formula & functional & remark & formation energy [eV/atom] \\
\hline
amorphous 61.8TiO$_{2}$-21.2Al$_{2}$O$_{3}$-17BaO (mol%) & ML-r2SCAN+rVV10 & a learned potential made the glass & -3.32 \\